La2GeBi5 (I4mm) was studied in ML-r²SCAN+rVV10, where its LSPR quality factor −ε′/ε″ (λ = 633 nm) equals 0.34.
Sn₈Te₃Se₃S₂ (R3m) was studied in ML-r²SCAN+rVV10, where its LSPR quality factor −ε′/ε″ (λ = 633 nm) equals 0.00.